Estimates for ideal, clean interfaces

Calculations on Fm-3m Ir(100) on I-4 Cu2ZnSnS4(100) with estimated r2SCAN+rVV10 (remark: this method failed a lab check: work of separation) yield a work per unit area to separate the interface into two free surfaces of 2.9 J/m^2. With estimated r2SCAN+rVV10, we obtain for GaF3(0001) covered by Au(111) (remark: this method failed a lab check: work of separation) a work per unit area to separate the interface into two free surfaces of 0.45 J/m^2.